Estimates for ideal, clean interfaces

estimated r2SCAN+rVV10 gives Ta2B (101) deposited on Hf2Te (001) an ideal work of separation of 2.6 J/m2.